Machine-learning estimates for known or invented materials.

We ran ML-r2SCAN+rVV10 with HSE06 band edges on F on S's site in AgInTeS in Cc (in the growth that favours it most) (remark: further charges may be stable) and found that its formation energy with Fermi level in mid gap is 1.17 eV.